Machine-learning estimates, not calculations

ML-estimated r2SCAN+rVV10 predicts that Ru (10-11) (P63/mmc) on top of Zr (0001) (P63/mmc) has a work of interfacial separation of 5.58 J/m^2.

ML-estimated r2SCAN+rVV10 gives Na (110) (Im-3m) on top of Sr3SnO (110) (Pm-3m) a work of interfacial separation of 0.48 J/m^2.

ML-estimated r2SCAN+rVV10 gives ZrB2 (0001) (P6/mmm) on top of LaCrO3 (100) (Pnma) (remark: this method failed a lab check: work of separation) a work of interfacial separation of 3.46 J/m^2.

ML-estimated r2SCAN+rVV10 predicts that LaMg3 (111) (Fm-3m) on top of Cu3Au (111) (Pm-3m) has a work of interfacial separation of 2.76 J/m^2.